Estimated by a model fitted to DFT

Crystal	Method	Remark	Interface separation energy [J/m2]
film of monoclinic Co2Al9(101) on AlB2-type ThNi2(0001)	estimated r2SCAN+rVV10	-	4.27
film of fcc Al(111) on hexagonal K3Bi(10-10)	estimated r2SCAN+rVV10	this method failed a lab check: work of separation	0.53
P63/mmc ZrNi3(0001) on R-3m Bi2Te3(0001)	estimated r2SCAN+rVV10	this method failed a lab check: work of separation	1.47
film of C15 ScNi2(100) on cubic RbCl(100)	estimated r2SCAN+rVV10	this method failed a lab check: work of separation	0.88
film of orthorhombic Sr2Nb2O7(010) on tetragonal AlGaAs2(100) [zincblende (110)]	estimated r2SCAN+rVV10	-	1.28
film of orthorhombic CuTe(001) on orthorhombic RuGa2(001)	estimated r2SCAN+rVV10	this method failed a lab check: work of separation	1.05
Fd-3m SrPd2(111) on Pnma SrZnO2(001)	estimated r2SCAN+rVV10	this method failed a lab check: work of separation	1.41
film of rhombohedral InSe(0001) on tetragonal Ba2HfS4(110)	estimated r2SCAN+rVV10	-	0.19